* monoclinic Ga2O3 (C2/c), (11-1) slab, from the bulk band edges: ML-HSE06 ionization potential (IP) 8.97 eV
* orthorhombic MgBa2N2 (Ibam), (101) slab, from the bulk band edges: ML-HSE06 ionization potential (IP) 2.18 eV
* triclinic ordered SnSe0.5S1.5 (P-1), (001) slab, from the bulk band edges: ML-r2SCAN+rVV10 ionization potential (IP) 6.66 eV
* orthorhombic LaSrLiS3 (Pnma), (112) slab, from the bulk band edges: ML-r2SCAN+rVV10 ionization potential (IP) 5.40 eV
* tetragonal PdRb2Cl4 (P4/mmm), (101) slab, from the bulk band edges: ML-r2SCAN+rVV10 ionization potential (IP) 6.05 eV
* monoclinic KHPO3F (P21/m), (11-3) slab, from the bulk band edges: ML-r²SCAN ionization potential (IP) 7.38 eV
* Nd2ZnTeO6 (R-3m), (01-12) surface, from the bulk band edges: ML-HSE06 (remark: 4f levels left out) ionization potential (IP) 4.59 eV
* monoclinic SnAg2K2Se4 (P2/c), (001) slab, from the bulk band edges: ML-r2SCAN+rVV10 ionization potential (IP) 4.18 eV